amorphous As oxynitride with 37% N / ML-DFT (r2SCAN) (remark: a learned potential made the glass) / form. energy -1.17 eV atom⁻¹
amorphous Ge19.4Ti11.1Mg4.2O65.3 / ML-DFT (r2SCAN) (remark: a learned potential made the glass) / form. energy -2.47 eV atom⁻¹
amorphous Si23.6Y11.6O64.7 / ML-DFT (r2SCAN) (remark: a learned potential made the glass) / form. energy -3.20 eV atom⁻¹
amorphous Si20.7Sc6.3Y5.5Al4.4O57.3N5.7 / ML-DFT (r2SCAN) (remark: a learned potential made the glass) / form. energy -3.01 eV atom⁻¹
amorphous Si61Al39 oxynitride with 33% N / ML-DFT (r2SCAN) (remark: a learned potential made the glass) / form. energy -2.29 eV atom⁻¹
amorphous Si25.4Sc10.9O56.7N7 / ML-DFT (r2SCAN) (remark: a learned potential made the glass) / form. energy -2.88 eV atom⁻¹
amorphous Sb89Ta11 oxide / ML-DFT (r2SCAN) (remark: a learned potential made the glass) / form. energy -1.86 eV atom⁻¹
amorphous gallium-antimony-tellurium-selenium (44 at.% Ga, 4 at.% Sb, 32 at.% Te and 20 at.% Se) / ML-r2SCAN+D3 (remark: a learned potential made the glass) / form. energy -0.39 eV atom⁻¹
amorphous Al26.2Y8.6Si4.3O60.9 / ML-DFT (r2SCAN) (remark: a learned potential made the glass) / form. energy -3.26 eV atom⁻¹
amorphous As57Ti43 oxynitride with 26% N / ML-DFT (r2SCAN) (remark: a learned potential made the glass) / form. energy -1.86 eV atom⁻¹
amorphous As17Se83 / ML-r2SCAN+D3 (remark: a learned potential made the glass) / form. energy 0.05 eV atom⁻¹
amorphous Sb11Si15Se17S57 / ML-r2SCAN+D3 (remark: a learned potential made the glass) / form. energy -0.32 eV atom⁻¹
amorphous Si22.6Sr20.9O37.3N19.2 / ML-DFT (r2SCAN) (remark: a learned potential made the glass) / form. energy -2.47 eV atom⁻¹
amorphous Si13.8La13Al10.4O62.8 / ML-DFT (r2SCAN) (remark: a learned potential made the glass) / form. energy -3.30 eV atom⁻¹
amorphous Si28.4Ta3.4Ti2O60.3N6 / ML-DFT (r2SCAN) (remark: a learned potential made the glass) / form. energy -2.72 eV atom⁻¹
amorphous La28.6Si6.9Al3.1O61.4 / ML-DFT (r2SCAN) (remark: a learned potential made the glass) / form. energy -3.47 eV atom⁻¹